# ML estimates for possibly hypothetical materials (not calculations)

Calculations on AsHoOZn (P4/nmm) with ML-r2SCAN yield a mean electron effective mass of 0.53 m_e.
Calculations on GaH₄Na (Cmcm) with ML-r2SCAN yield a mean electron effective mass of 0.61 m_e.
With ML-r²SCAN+rVV10, we obtain for Ga₂N₄W (R3̄) a mean electron effective mass of 1.51 m_e.
With ML-r²SCAN+rVV10, we obtain for Ag₂Cl₈NbRb (P1̄) a mean electron effective mass of 2.33 m_e.
Calculations on NiO₈V₃ (C2) with ML-r²SCAN+U yield a mean electron effective mass of 5.5 m_e.
Calculations on Rb2Na4S6O18·6H2O (P-1) with ML-r2SCAN yield a mean electron effective mass of 1.09 m_e.
Calculations on C₁₃H₁₅O₄P (P2₁) with ML-r²SCAN+rVV10 yield a mean electron effective mass of 7.0 m_e.
Calculations on Al₂BaO₁₂SrTi₂Y₂ (Cm) with ML-r2SCAN yield a mean electron effective mass of 1.74 m_e.
Calculations on Na₂O₄Rb₂Ru (C2/m) with ML-r2SCAN yield a mean electron effective mass of 16.2 m_e.
With ML-r²SCAN+rVV10, we obtain for CuGe₁₈H₃₂Ni₂O₈P₂ (P1̄) a mean electron effective mass of 5.9 m_e.
Calculations on Mg₃SeTe₂ (Cc) with ML-r2SCAN yield a mean electron effective mass of 0.211 m_e.
With ML-r²SCAN+rVV10, we obtain for RbRu(CN)3 (Fm-3m) a mean electron effective mass of 1.10 m_e.
With ML-r²SCAN+U+rVV10, we obtain for RbGe2VCl8 (P-1) a mean electron effective mass of 12.5 m_e.
With ML-r²SCAN+U, we obtain for NaCa2MoF8 (Fd-3m) a mean electron effective mass of 0.82 m_e.
With ML-r²SCAN+rVV10, we obtain for CsMgSbTe3 (Cmc21) a mean electron effective mass of 0.30 m_e.
With ML-r2SCAN, we obtain for O₈PuTlY₂ (P2/m) a mean electron effective mass of 2.9 m_e.